Neural-network predictions for possibly hypothetical materials (not first-principles results).

Calculations on orthorhombic Li3GaGeO5 in #33 with ML-DFT-HSE06 yield an estimated bandgap of 5.37 eV.

Calculations on Na2MgSnS4 in Pnma with ML-DFT-HSE06 yield an estimated bandgap of 3.36 eV.

Calculations on rhombohedral YBiO3 in #161 with ML-G0W0 with spin-orbit coupling yield an estimated bandgap of 4.58 eV.

With ML-DFT-HSE06, we obtain for rhombohedral Rb3Ag3As2 in #166 an estimated bandgap of 1.88 eV.

With ML-DFT-HSE06, we obtain for monoclinic Tl3LaSc2Te6 in #12 an estimated bandgap of 0.78 eV.

Calculations on monoclinic NiSnSb in #14 with ML-DFT-HSE06 yield an estimated bandgap of 0.00 eV.

Calculations on tetragonal HgCd(SeCN)4 in #82 with ML-DFT-HSE06 yield an estimated bandgap of 3.37 eV.

Calculations on orthorhombic K3V7HgO20 in #71 with ML-DFT-HSE06 yield an estimated bandgap of 3.44 eV.

Calculations on RbFeUO5 in Pnna with ML-DFT-HSE06 yield an estimated bandgap of 3.42 eV.

Calculations on orthorhombic OsNbO4 in #18 with ML-DFT-HSE06 yield an estimated bandgap of 1.10 eV.

Calculations on C4H12AlN in P21/c with ML-DFT-HSE06 yield an estimated bandgap of 6.43 eV.

With ML-DFT-HSE06, we obtain for monoclinic KSnH3S in #14 an estimated bandgap of 3.74 eV.

With ML-DFT-HSE06, we obtain for cubic Cs6O(PO4)Br in #216 an estimated bandgap of 3.02 eV.

Calculations on Mg8Zn7CSb16 in I-4 with ML-HSEsol yield an estimated bandgap of 0.78 eV.

Calculations on triclinic Cu3AuIn4Te8 in #1 with ML-HSE06 with spin-orbit coupling yield an estimated bandgap of 0.60 eV.

Calculations on orthorhombic BaLiSiAgS4 in #23 with ML-DFT-HSE06 yield an estimated bandgap of 2.55 eV.

Calculations on orthorhombic Mg2HgSe3 in #36 with ML-G0W0 with spin-orbit coupling yield an estimated bandgap of 2.70 eV.

Calculations on orthorhombic (NO2)AsF6 in #65 with ML-DFT-HSE06 yield an estimated bandgap of 5.61 eV.

Calculations on Y3TiH3S4O4 in Pc with ML-DD-r2SCANH with spin-orbit coupling yield an estimated bandgap of 2.98 eV.

Calculations on Ba3Fe2O6 in I4/mmm with ML-DFT-HSE06 yield an estimated bandgap of 2.93 eV.

With ML-DD-RSH-CAM with spin-orbit coupling, we obtain for rhombohedral Ga7AlRh8F48 in #148 an estimated bandgap of 6.65 eV.

Calculations on orthorhombic RbSH·H2O in #36 with ML-DFT-HSE06 yield an estimated bandgap of 4.82 eV.

Calculations on triclinic TiMn2CoTeO10 in #2 with ML-DFT-HSE06 yield an estimated bandgap of 2.04 eV.

Calculations on Sm2Tc2O7 in Fd-3m with ML-DD-r2SCANH with spin-orbit coupling (remark: 4f levels left out) yield an estimated bandgap of 2.95 eV.

With ML-DFT-HSE06, we obtain for triclinic RaSrAl4Fe4O14 in #2 an estimated bandgap of 4.39 eV.

Calculations on La3TbO6 in R-3 with ML-DFT-HSE06 (remark: 4f levels left out) yield an estimated bandgap of 5.42 eV.

With ML-DFT-HSE06, we obtain for monoclinic AsSbSe3 in #11 an estimated bandgap of 0.60 eV.

Calculations on monoclinic C3H5As3S in #14 with ML-DFT-HSE06 yield an estimated bandgap of 3.05 eV.

Calculations on monoclinic Li21Tl11Ge15Te28S3 in #15 with ML-DFT-HSE06 yield an estimated bandgap of 1.14 eV.

Calculations on monoclinic NaBa2Ag(BO3)2 in #14 with ML-DFT-HSE06 yield an estimated bandgap of 4.18 eV.

With ML-DFT-HSE06, we obtain for trigonal Pd2Ag3 in #164 an estimated bandgap of 0.00 eV.

Calculations on rhombohedral Ac6OsO12 in #148 with ML-DFT-HSE06 yield an estimated bandgap of 1.40 eV.